Rough figures, taken from calculations and perturbed at random

According to approximate hybrid DFT (HSE06), the strontium–tungsten complex (Sr_Hf–W_Hf) in monoclinic ordered Hf0.5Zr0.5O2 in Pc (an ordered alloy) has a complex binding energy for neutral pair from neutral constituents (positive = bound) of 4.91 eV. According to approximate hybrid DFT (HSE06), La on Hf's site next to interstitial Li in monoclinic HfO2 in P21/c has a complex binding energy for neutral pair from neutral constituents (positive = bound) of 5.37 eV. At the approximate hybrid DFT (HSE06) level, the aluminum–lanthanum complex (Al_Zr–La_Zr) in monoclinic O2Zr in P2_1/c shows a complex binding energy for (Al_Zr-La_Zr)²⁻ from Al_Zr¹⁻ + La_Zr¹⁻ (positive = bound) of 0.13 eV. At the approximate DFT (r2SCAN) level, Ag migration by the vacancy mechanism in Ti in P63/mmc (hcp, on Ti's site, paired with a vacancy of Ti) shows a barrier to migration along the (0 0 1) plane of 0.41 eV. At the approximate hybrid DFT (HSE06) level, vanadium (V, which isn't a vacancy) on Si's site next to interstitial F in 4H-SiC in P63mc shows a complex binding energy for neutral pair from neutral constituents (positive = bound) of 2.49 eV. According to approximate hybrid DFT (HSE06), N on B's site in h-BN in P63/mmc has a (1+/0) donor level below the conduction band of 3.35 eV. At the approximate hybrid DFT (HSE06) level, aluminum diffusing interstitially in hexagonal N4Si3 in P6_3/m (β-phase, q=+1) shows a barrier to migration in the [0 0 1] direction of 0.14 eV. According to approximate hybrid DFT (HSE06), a silicon-vacancy complex (Si_Ge–V_Ge) in diamond-cubic Ge in Fd-3m has a (2-/3-) triple acceptor level below the conduction band of 0.63 eV. At the approximate DFT (r2SCAN) level, cobalt diffusing interstitially in cubic MgO in Fm-3m (rock-salt, q=0, unpaired electrons: 1) shows an E_mig for 3D diffusion of 0.49 eV. At the approximate hybrid DFT (HSE06) level, Mg on Al's site next to a vacancy of Al in theta-Al2O3 in C2/m (remark: Mg_Al–v_Al can rearrange into a lower defect) shows a complex binding energy for (Mg_Al-V_Al)¹⁻ from Mg_Al¹⁻ + V_Al⁰ (positive = bound) of 0.26 eV. According to approximate hybrid DFT (HSE06), interstitial O in cubic Y2O3 in Ia-3 has a (1+/0) donor level above the valence band of 0.82 eV. According to approximate DFT (r2SCAN), oxygen-vacancy-assisted migration of oxygen-site carbon in tetragonal O4SiZr in I4_1/amd (zircon-type, q=-2) has an E_mig for 3D diffusion of 3.85 eV. According to approximate hybrid DFT (HSE06), the cadmium–gallium complex (Cd_Ga–Ga_i) in wurtzite GaN in P6_3mc has a complex binding energy for (Cd_Ga-Ga_i)²⁺ from Cd_Ga¹⁻ + Ga_i³⁺ (positive = bound) of 2.6 eV. At the approximate hybrid DFT (HSE06) level, the copper–lithium complex (Cu_Zn–Li_Zn) in wurtzite OZn (remark: a level of Li_Zn(0) may be missing; Li_Zn probably holds its hole too weakly here) shows a complex binding energy for neutral pair from neutral constituents (positive = bound) of 0.31 eV. At the approximate DFT (r2SCAN) level, ruthenium-vacancy-assisted migration of ruthenium-site palladium in hexagonal Ru in P6_3/mmc (hcp) shows an E_mig for 3D diffusion of 2.19 eV. At the approximate hybrid DFT (HSE06) level, the hafnium–magnesium complex (Hf_Si–Mg_Si) in alpha-quartz O2Si in P3_221 shows a (1-/2-) double acceptor level above the valence band of 3.45 eV. At the approximate hybrid DFT (HSE06) level, the carbon–vacancy complex (C_P–V_P) in cubic InP in F-43m shows a complex binding energy for (C_P-V_P)⁰ from C_P¹⁻ + V_P¹⁺ (positive = bound) of 0.14 eV. At the approximate hybrid DFT (HSE06) level, the magnesium–fluorine complex (Mg_Zn–F_i) in monoclinic GaInO4Zn in P2/m (an ordered alloy) (remark: Mg_Zn–F_i can rearrange into a lower defect; F_i can rearrange into a lower defect) shows a complex binding energy for (Mg_Zn-F_i)¹⁻ from Mg_Zn⁰ + F_i¹⁻ (positive = bound) of -0.02 eV. At the approximate hybrid DFT (HSE06) level, the calcium–zinc complex (Ca_Al–Zn_Al) in w-AlN shows a complex binding energy for (Ca_Al-Zn_Al)¹⁻ from Ca_Al⁰ + Zn_Al¹⁻ (positive = bound) of 0.31 eV. According to approximate hybrid DFT (HSE06), the nitrogen–hydrogen complex (N_Si–H_i) in Si-I has a complex binding energy for neutral pair from neutral constituents (positive = bound) of 2.48 eV. At the approximate DFT (r2SCAN) level, nickel diffusing interstitially in tetragonal HfO4Si in I4_1/amd (zircon-type, q=0) shows a barrier to migration in the [0 0 1] direction of 0.44 eV. According to approximate DFT (r2SCAN), Se migration by the vacancy mechanism in ZnTe in F-43m (zinc-blende, on Te's site, paired with a vacancy of Te, charge 0) has an E_mig for 3D diffusion of 1.74 eV. According to approximate DFT (r2SCAN), carbon diffusing interstitially in monoclinic Ga2O3 in C2/m (β-phase, q=+4) has a barrier to migration in the [0 1 0] direction of 1.12 eV. According to approximate hybrid DFT (HSE06), a vacancy of O next to a vacancy of Ti in rutile TiO2 in P42/mnm (remark: sensitive to the host's soft mode; the host may rearrange around v_O–v_Ti(0); the host may rearrange around v_Ti(0)) has a complex binding energy for neutral pair from neutral constituents (positive = bound) of 4.74 eV. At the approximate hybrid DFT (HSE06) level, the aluminum–vacancy complex (Al_Ti–V_Sr) in tetragonal O3SrTi in I4/mcm (remark: sensitive to the host's soft mode; the perfect host can distort, which the reference lacks; the host may rearrange around Al_Ti–v_Sr(0); the host may rearrange around v_Sr(0)) shows a complex binding energy for Fermi level at the host's own trapped hole's level (positive = bound) of 0.19 eV. According to approximate hybrid DFT (HSE06), the silicon–vacancy complex (Si_Ge–V_Ge) in rutile GeO2 in P4_2/mnm (remark: the host may rearrange around Si_Ge–v_Ge(0); Si_Ge–v_Ge can rearrange into a lower defect; v_Ge(0) can rearrange into a lower defect; the host may rearrange around v_Ge(0); v_Ge can rearrange into a lower defect) has a complex binding energy for (Si_Ge-V_Ge)⁰ from Si_Ge⁰ + V_Ge⁰ (positive = bound) of 0 eV. According to approximate hybrid DFT (HSE06), the silicon–vacancy complex (Si_Sc–V_Sc) in cubic O3Sc2 in Ia-3 has a complex binding energy for neutral pair from neutral constituents (positive = bound) of 4.72 eV. According to approximate DFT (r2SCAN), nickel diffusing interstitially in cubic ordered Si0.5Ge0.5 in F-43m (ordered zinc-blende, q=0) has an E_mig for 3D diffusion of 0.43 eV. According to approximate DFT (r2SCAN), Co migration by the interstitial mechanism in BeO in P63mc (wurtzite, charge +1, unpaired electrons: 2) has a barrier to migration along the (0 0 1) plane of 0.85 eV. According to approximate hybrid DFT (HSE06), oxygen-vacancy-assisted migration of oxygen-site fluorine in trigonal La2O3 in P-3m1 (hexagonal, q=+1) (remark: At the highest saddle the closed shell isn't the lowest electronic state; In r2SCAN a state with 2 unpaired electrons is lower at the lowest form or the saddle, and no path was calculated in it) has a barrier to migration along the (0 0 1) plane of 2 eV. At the approximate hybrid DFT (HSE06) level, the tungsten–oxygen complex (W_In–O_i) in bixbyite In2O3 shows a (3+/1+) transition level above the valence band of 1.4 eV. At the approximate hybrid DFT (HSE06) level, As on Ga's site next to Cu on Ga's site in zinc-blende GaAs in F-43m shows a complex binding energy for n-type limit, EF = Ec (positive = bound) of 0.15 eV.